Compound & Symmetry & System & Method & Remark & Result \\
\hline
amorphous Ni60Si34Al6 oxide & - & - & ML-r2SCAN+rVV10 & a learned potential made the glass & formation energy relative to the pure elements -2.33 eV/atom \\
β-Al1.25In0.5Ga0.25O3/β-Al1.25In0.25Ga0.5O3 on β-Al1.5In0.25Ga0.25O3(001) & - & - & an ML model of a dielectric-dependent hybrid + spin-orbit coupling & this method failed a lab check & valence band offset (first layer relative to the second layer) 0.16 eV \\
non-crystalline As5Ge14S81 & - & - & ML-r2SCAN with HSE06's shift & a learned potential made the glass; this method failed a lab check & predicted Tauc-plot optical bandgap 2.43 eV \\
Mn4SnGeO12 & I-4 & (101) surface & ML-r2SCAN & - & specific surface energy 1.05 J/m^2 \\
amorphous Ta75Zn17Al8 oxide & - & - & ML-r2SCAN+rVV10 & a learned potential made the glass & formation energy relative to the pure elements -2.89 eV/atom \\
OsO2(110)/Pt(001) interface & - & - & ML-r2SCAN+rVV10 & this method failed a lab check & work of separation (WoS) 2.16 J/m^2 \\
ZnP2O2F4(011) & P21/c & - & ML-r2SCAN+rVV10 & - & valence band maximum below the vacuum level 6.88 eV \\
LaAlO3(11-20) (R-3c)/CrN(100) (Fm-3m) interface & - & - & ML-r2SCAN+rVV10 & this method failed a lab check & work of interfacial separation 1.47 J/m^2 \\
interface of β-(AlxGa1−x)2O3 (x = 0.375) with β-Al0.5In0.25Ga1.25O3 on a (−201) β-Ga2O3 substrate & - & - & an ML model of a dielectric-dependent hybrid + spin-orbit coupling & this method failed a lab check & conduction band offset (second layer relative to the first layer) -0.30 eV \\
CsLiCaTeS & I-4m2 & - & ML-HSE06 & - & predicted electronic band gap 3.29 eV \\
BeRuAsF & P4/nmm & - & ML-r2SCAN & - & formation energy from the elements -1.17 eV/atom \\
single-layer ZrS2 supported on Mo(111) & - & - & ML-r2SCAN+rVV10 & - & ideal work of separation (unrelaxed) 2.56 J/m^2 \\